triclinic C₄H₈BF₄P₅ (space group P1̄) by ML-r2SCAN+rVV10 -> electron density of states mass 3.8 m_e
triclinic C₁₀H₂₀I₈S₄ (space group P1̄) by ML-r2SCAN+rVV10 -> electron density of states mass 5.2 m_e
trigonal CoCsSeS₂ (space group P3₂) by ML-r²SCAN -> electron density of states mass 5.7 m_e
K3U4O12 (space group R-3m) by ML-r2SCAN+U -> electron density of states mass 18.3 m_e
triclinic AuSrF₆ (space group P1̄) by ML-r²SCAN -> electron density of states mass 13.8 m_e
tetragonal NpPr₃O₄Br₄ (space group P4mm) by ML-r²SCAN -> electron density of states mass 2.46 m_e
tetragonal AlCaGeF (space group P4/nmm) by ML-r²SCAN -> electron density of states mass 0.71 m_e
Pd2SiO4 (space group Fd-3m) by ML-r2SCAN+U -> electron density of states mass 4.5 m_e